About these data: all values are estimated by a machine-learned model of the named method and are neither calculated nor measured. Some random noise has been added.

For the pairing energy (isolated neutral defects minus neutral pair, positive if bound) for the 1NN complex of Zn at an interstitial site with substitutional Sb on the C site in SiC (P63mc), the ML-HSE06 value is about 0.7 eV.
In ML-HSE06, the binding energy (neutral pair relative to its separate neutral parts, positive if bound) associated with a defect pair in MgO with Cd at a site normally held by Mg next to one F atom in place of a host O atom is about 1.9 eV.
For a single Li interstitial in the first coordination shell of Mn occupying one Si site in SiGe, ordered as zinc blende (the real alloy is random), the defect binding energy (pair and separate parts all uncharged, positive means bound) expected from ML-HSE06 is about 1.5 eV.
The binding energy (cost of moving the two defects far apart, all species neutral) for Si occupying one Zn site as a nearest neighbour of Pt at an interstitial site in ZnSe, according to ML-HSE06, is 1.66 eV.
The ML-HSE06 result for the trapping energy (energy released when the neutral cluster binds one more neutral interstitial) of the complex formed when Ni at an interstitial site joins a cluster of four Be substituted next to a vacancy in germanium is about 1.6 eV.
For reference, the ML-HSE06 pairwise binding energy for interstitial vanadium adjacent to an interstitial C atom in Si (Fd-3m) (remark: all defects neutral) is 2.0 eV.
Here the segregation energy for a substitutional Ge atom sitting between the Zr5Pb3 (relaxed from COD 1522609) film and the Si(001) surface (remark: an idealized interface) is given by ML-r2SCAN as about -0.4 eV.
[ML-r2SCAN+rVV10] The interfacial work of separation for LiNbO3(11-20) (lithium niobate structure) covered first with 3.3e14 atoms/cm² of S and then with Rh(111) (remark: this method failed a lab check: a work of adhesion's change between two substrates) is 0.43 J/m2.
Question: For the Pd-on-Ga substitution and one Cr atom in an interstitial position on neighbouring sites in GaP, what is the pairing energy (isolated neutral defects minus neutral pair, positive if bound) in ML-HSE06? Answer: 1.73 eV.
We consider the Ti_i defect bound to a vacancy with three Sn on neighbouring lattice sites in Si (Fd-3m), for which the ML-HSE06 trapping energy (energy released when the neutral cluster binds one more neutral interstitial) is 1.7 eV.
According to ML-HSE06, the binding energy (neutral pair relative to its separate neutral parts, positive if bound) for a defect pair in β-Si3N4 with Ag at an interstitial site next to an interstitial Zn atom equals 0.95 eV.
Applied to a pair of adjacent defects in AlN comprising the Bi_N substitutional defect and P substituting for Al, ML-HSE06 gives the neutral complex binding energy as about 0.93 eV.
Going by ML-r2SCAN, the best-site segregation energy (interface minus semiconductor interior) for an interstitial Ag atom at the plane of contact between Au and Ge(111) (remark: an idealized interface) should be -1.18 eV.
Question: For an overlayer of Sc(0001) on TiSi-ended Mn5Si3-type Ti5Si3(0001) with O at a coverage of 0.94 ML at the buried interface (remark: this method has passed no lab check, and failed one on pairs that react), what is the work of separation in ML-r2SCAN+rVV10? Answer: 1.8 J/m2.
If ML-r2SCAN is used for an extra O atom between lattice sites sitting between the ErSi film and the Si(110) surface (remark: an idealized interface), the resulting segregation energy per atom (most stable interface position minus a position inside the semiconductor) is -2.21 eV.
ML-r2SCAN | one C atom in an interstitial position at the interface of Si(001) with an overlayer of Cu3Se2 (relaxed from COD 9009856) (remark: an idealized interface) | dopant segregation energy (positive if the dopant prefers the semiconductor interior to every interface site) | about -1.0 eV
The ML-HSE06 data give the attachment energy (one extra neutral interstitial joining a neutral cluster, positive if bound) for a vacancy whose nearest neighbours include one S in Ge (Fd-3m) with a single Al interstitial attached as 4.57 eV.
The short answer is that the ML-HSE06 pair binding energy (neutral charge states, negative if unbound) for the centre in wurtzite AlN resulting from the capture of Cl at an interstitial site by an empty Al lattice site is about 6.17 eV.
